Estimated by a model fitted to DFT

compound; functional; remark; work of separation W_sep [J/m²]
F-43m TiCoSb(110) on Cmm2 V2MoO8(010); ML-estimated r²SCAN+rVV10; -; 2.6
Fm-3m Cs2ZrCl6(110) on F-43m LuNiSb(110); ML-estimated r²SCAN+rVV10; -; 0.8
P63/mmc Ru(10-10) on P42/mnm RuIn3(001); ML-estimated r²SCAN+rVV10; this method failed a lab check: work of separation; 3.2
P3_121 GeO2(01-11) deposited on I4/mmm Ba2HfS4(001); ML-estimated r²SCAN+rVV10; -; 1.3
P42/mnm MoO2(001) on Fm-3m NdN(100); ML-estimated r²SCAN+rVV10; this method failed a lab check: work of separation; 2.6
I4_1/amd YSi2(001) deposited on R-3m LiCoO2(10-14); ML-estimated r²SCAN+rVV10; this method failed a lab check: work of separation; 1.7
Fm-3m YH2(111) deposited on Pm-3m ThRh3(111); ML-estimated r²SCAN+rVV10; -; 2.5
I4/mcm Zr2Si(001) on P4/nmm LaOCl(001); ML-estimated r²SCAN+rVV10; this method failed a lab check: work of separation; 1
Fm-3m Fe3Al(110) deposited on I4_1/amd Sn(100); ML-estimated r²SCAN+rVV10; -; 2.3
Pm-3n Nb3Au(110) deposited on Fm-3m PbS(110); ML-estimated r²SCAN+rVV10; this method failed a lab check: work of separation; 2.6
R-3m RbLaS2(10-11) deposited on R-3m RbHoSe2(10-11); ML-estimated r²SCAN+rVV10; -; 1
P4/mbm Nb3B2(110) deposited on P4_2/mnm IrO2(100); ML-estimated r²SCAN+rVV10; -; 5.7